Estimates, from a fitted model

The room-temperature ML-estimated zero-frequency dielectric constant of orthorhombic CoHoSrO₄ (Imma, #74) is 14.0. The room-temperature ML-estimated zero-frequency dielectric constant of LuFe2S4 is 19.1. The room-temperature ML-estimated zero-frequency dielectric constant of Mn₂Ti₃Gd₃Sb₃O₂₅ is 29.4.